Approximate values from a learned model for known or invented materials.

[ML-HSE06 hybrid DFT] YRbCsFrF₆ in P1, triclinic: electronic contribution to the dielectric constant = 2.08
[ML-r2SCAN meta-GGA] CuNb₂O₆ (copper niobium oxide) in Cmmm, orthorhombic, (010) surface plane: surface energy γ = 0.61 J/m2
[ML-r²SCAN+rVV10] OsIrGaAs₃ (osmium iridium gallium arsenide) in Pm, monoclinic: bulk modulus B = 168 GPa
[ML-r²SCAN+rVV10] VGaS₂ (vanadium gallium sulfide) in R32, rhombohedral, neutral vacancy on the vanadium sublattice (v_V), V-rich: formation energy E_f = 3.52 eV
[ML-HSE06 + spin-orbit coupling] In0.4375Ga0.5625As/Al0.1875Ga0.8125As on GaP(001) (remark: this method failed a lab check): valence band discontinuity ΔE_v (positive if higher in In₀.₄₃₇₅Ga₀.₅₆₂₅As) = 0.29 eV
[ML-HSE06 hybrid DFT] CaLi₂P₂O₇ in R32, rhombohedral, (0001) surface plane, from the bulk band edges: ionization energy = 6.32 eV
[ML-r²SCAN with HSE06's shift] glassy In₀.₃₃As₀.₂₃Te₀.₄₄ (remark: a learned potential made the glass; this method failed a lab check): predicted optical band gap (Tauc) = 0.75 eV
[ML-r²SCAN with HSE06 band edges] CdZnTe₂(001)–Ni₂In interface (remark: this method failed a lab check): n-type barrier height = 0.62 eV
[ML-r2SCAN meta-GGA] Sr₆B₂AsP₅ in Pmc2₁, orthorhombic: electronic contribution to the dielectric constant = 6.86
[ML-r2SCAN meta-GGA] PtP₂O₆ in Pmna, orthorhombic: hole effective mass = 4.0 m0
[ML-HSE06 hybrid DFT] W₅₃O (tungsten oxide) in F4̄3m, cubic: predicted band-gap energy = 0.00 eV
[ML-r2SCAN meta-GGA] SrAlF₅ (strontium aluminum fluoride) in P6₃/mmc, hexagonal: electron band mass = 0.56 m0
[ML-r2SCAN meta-GGA] MoRb₂O₂S₂ in Ccc2, orthorhombic: static relative permittivity = 5.90
[an ML model of a learned potential] amorphous Si56La33O11 oxide: volumetric mass density = 3.87 g cm⁻³
[ML-r²SCAN+rVV10] Sr₂Nb₅O₉(001) [P4/mmm]/Mg₄Nb₂O₉(0001) [P3̄c1] interface (remark: this method failed a lab check): work of interfacial separation = 1.80 J/m2
[ML-r²SCAN+U] V₂NiSrCs₂O₈ in P1̄, triclinic, (001) surface plane: ionization energy = 4.56 eV